Machine-learning estimates, not calculations

ML-r²SCAN+rVV10 gives ZnGa2O4(110) on a BaBiO3(10-1) substrate a W_sep of 1.61 J/m².